1. amorphous Hf58Si42 oxynitride with 23% N: ML-r2SCAN with HSE06's shift (remark: a learned potential made the glass; this method failed a lab check) refractive index n at λ = 633 nm 2.006
2. CaRhF5 in C2/c: ML-r2SCAN estimated volumetric deformation potential of the energy gap -1.47 eV
3. CaClIn in Pnma: ML-r2SCAN constant-volume specific heat (Cv, 298 K) 0.386 kJ/(kg K)
4. HfMoNi6 in Pmm2: ML-r2SCAN total magnetic moment per atom 0.000 Bohr magnetons per atom
5. Y4SnSSe2 in P2/m: ML-r2SCAN+rVV10 interband contribution to ε2 at 3 eV 7.02
6. V12Ga9CuAg9 in P3: ML-r2SCAN maximum local magnetic moment 1.65 Bohr magnetons
7. ScBrCl2 in Cm: ML-r2SCAN shifted to the HSE06 gap+SOC estimated absorption onset energy minus bandgap 0.181 eV
8. Ba6Au3S2 in I4/mmm: ML-r2SCAN interband contribution to ε2 at 1.5 eV 6.7